Output of a DFT surrogate for real and hypothetical materials.

ML-r2SCAN with HSE06's shift run on amorphous Al66P16As12B6 oxide (remark: a learned potential made the glass; this method failed a lab check) finished: estimated Tauc gap energy E_T = 5.36 eV
ML-r2SCAN with HSE06's shift run on amorphous Ga₁₁Ge₃₆Sb₂₃Te₃₀ (remark: a learned potential made the glass; this method failed a lab check) finished: estimated Tauc gap energy E_T = 0.37 eV
ML-r2SCAN with HSE06's shift run on amorphous Si₀.₆₇Zr₀.₁₇Al₀.₀₉Mg₀.₀₇O₀.₄₁₉N₀.₉₇₇ (remark: a learned potential made the glass; this method failed a lab check) finished: estimated Tauc gap energy E_T = 3.63 eV
ML-r2SCAN with HSE06's shift run on amorphous 62.1ZrO₂·30.3La₂O₃·7.6B₂O₃ (remark: a learned potential made the glass; this method failed a lab check) finished: estimated Tauc gap energy E_T = 5.26 eV
ML-r2SCAN with HSE06's shift run on amorphous W69Ni31 oxide (remark: a learned potential made the glass; this method failed a lab check) finished: estimated Tauc gap energy E_T = 4.11 eV
ML-r2SCAN with HSE06's shift run on amorphous 47.3HfO₂·18.3La₂O₃·34.3SiO₂ (remark: a learned potential made the glass; this method failed a lab check) finished: estimated Tauc gap energy E_T = 5.86 eV
ML-r2SCAN with HSE06's shift run on amorphous 49.2Ta₂O₅·41.3HfO₂·9.5Nb₂O₅ (remark: a learned potential made the glass; this method failed a lab check) finished: estimated Tauc gap energy E_T = 4.54 eV
ML-r2SCAN with HSE06's shift run on amorphous Si81B19 oxynitride with 45% N (remark: a learned potential made the glass; this method failed a lab check) finished: estimated Tauc gap energy E_T = 5.15 eV
ML-r2SCAN with HSE06's shift run on amorphous Pt49B45Zr6 oxide (remark: a learned potential made the glass; this method failed a lab check) finished: estimated Tauc gap energy E_T = 3.93 eV
ML-r2SCAN with HSE06's shift run on amorphous Si43Co36Zr21 oxynitride with 35% N (remark: a learned potential made the glass; this method failed a lab check) finished: estimated Tauc gap energy E_T = 3.63 eV
ML-r2SCAN with HSE06's shift run on amorphous P37Ge35Se28 (remark: a learned potential made the glass; this method failed a lab check) finished: estimated Tauc gap energy E_T = 0.79 eV
ML-r2SCAN with HSE06's shift run on amorphous Al₀.₄Hf₀.₂₁Sr₀.₂Lu₀.₁₉O₀.₁₀₄N₀.₉₃₄ (remark: a learned potential made the glass; this method failed a lab check) finished: estimated Tauc gap energy E_T = 3.11 eV
ML-r2SCAN with HSE06's shift run on amorphous Si₀.₇₃Mg₀.₂₇O₀.₇₂₅N₀.₆₇ (remark: a learned potential made the glass; this method failed a lab check) finished: estimated Tauc gap energy E_T = 5.11 eV
ML-r2SCAN with HSE06's shift run on amorphous 47SiO₂·32.5SnO₂·13.9Al₂O₃·6.6In₂O₃ (remark: a learned potential made the glass; this method failed a lab check) finished: estimated Tauc gap energy E_T = 3.81 eV
ML-r2SCAN with HSE06's shift run on amorphous Hf₃₇As₁₀Se₅₃ (remark: a learned potential made the glass; this method failed a lab check) finished: estimated Tauc gap energy E_T = 2.26 eV
ML-r2SCAN with HSE06's shift run on amorphous Al₂₁As₂₄Te₅₅ (remark: a learned potential made the glass; this method failed a lab check) finished: estimated Tauc gap energy E_T = 0.96 eV
ML-r2SCAN with HSE06's shift run on amorphous Ta₇Se₈₁S₁₂ (remark: a learned potential made the glass; this method failed a lab check) finished: estimated Tauc gap energy E_T = 1.43 eV
ML-r2SCAN with HSE06's shift run on amorphous Ir51Bi44Ta5 oxide (remark: a learned potential made the glass; this method failed a lab check) finished: estimated Tauc gap energy E_T = 3.34 eV
ML-r2SCAN with HSE06's shift run on amorphous 40.2In₂O₃·25.8SnO₂·11.4Ga₂O₃·22.7HfO₂ (remark: a learned potential made the glass; this method failed a lab check) finished: estimated Tauc gap energy E_T = 2.68 eV
ML-r2SCAN with HSE06's shift run on amorphous Ta46S40Ga10Ti4 oxide (remark: a learned potential made the glass; this method failed a lab check) finished: estimated Tauc gap energy E_T = 4.58 eV
ML-r2SCAN with HSE06's shift run on amorphous Hf₅₃La₃₆Sb₁₁ (remark: a learned potential made the glass; this method failed a lab check) finished: estimated Tauc gap energy E_T = 2.37 eV
ML-r2SCAN with HSE06's shift run on amorphous Zr60Hf23Sc17 oxynitride with 11% N (remark: a learned potential made the glass; this method failed a lab check) finished: estimated Tauc gap energy E_T = 4.02 eV
ML-r2SCAN with HSE06's shift run on amorphous Si₄₄As₁₅S₄₁ (remark: a learned potential made the glass; this method failed a lab check) finished: estimated Tauc gap energy E_T = 2.11 eV
ML-r2SCAN with HSE06's shift run on amorphous Ge₃₇Te₅₈Se₅ (remark: a learned potential made the glass; this method failed a lab check) finished: estimated Tauc gap energy E_T = 0.46 eV
ML-r2SCAN with HSE06's shift run on amorphous 31.7Al₂O₃·59.2BaO·9.2La₂O₃ (remark: a learned potential made the glass; this method failed a lab check) finished: estimated Tauc gap energy E_T = 5.02 eV
ML-r2SCAN with HSE06's shift run on amorphous 39.9Al₂O₃·60.1MgO (remark: a learned potential made the glass; this method failed a lab check) finished: estimated Tauc gap energy E_T = 4.91 eV
ML-r2SCAN with HSE06's shift run on amorphous (HfO₂)₀.₇₉(ZrO₂)₀.₁₃(SiO₂)₀.₀₈ (remark: a learned potential made the glass; this method failed a lab check) finished: estimated Tauc gap energy E_T = 5.43 eV
ML-r2SCAN with HSE06's shift run on amorphous (Bi₂O₃)₀.₇₅₄(TiO₂)₀.₂₄₆ (remark: a learned potential made the glass; this method failed a lab check) finished: estimated Tauc gap energy E_T = 3.14 eV
ML-r2SCAN with HSE06's shift run on amorphous (In₂O₃)₀.₆₁₃(ZnO)₀.₁₆₁(SnO₂)₀.₁₂₉(WO₃)₀.₀₉₇ (remark: a learned potential made the glass; this method failed a lab check) finished: estimated Tauc gap energy E_T = 2.46 eV
ML-r2SCAN with HSE06's shift run on amorphous (ZrO₂)₀.₉₅₈(Al₂O₃)₀.₀₄₂ (remark: a learned potential made the glass; this method failed a lab check) finished: estimated Tauc gap energy E_T = 5.11 eV
ML-r2SCAN with HSE06's shift run on amorphous 68.4HfO₂·21.7Nb₂O₅·9.9P₂O₅ (remark: a learned potential made the glass; this method failed a lab check) finished: estimated Tauc gap energy E_T = 4.43 eV
ML-r2SCAN with HSE06's shift run on amorphous Hf68P18N14 oxide (remark: a learned potential made the glass; this method failed a lab check) finished: estimated Tauc gap energy E_T = 4.93 eV